{"formula": "lanthanum cobalt chromium oxide La₂CoCrO₆", "sg": "P2₁/c", "xc": "ML-r2SCAN+U", "vibrational free energy at 100 K [meV per atom]": 61.2}